# Predictions of a model fitted to DFT for real and hypothetical materials (not simulated directly)

formula & space group & case & theory & ionization potential [eV] \\
\hline
As2O5 & P4/nmm & (001) face & ML-r²SCAN & 9.16 \\
Sc6TeO12 & R-3 & (0001) face & ML-r²SCAN+rVV10 & 7.07 \\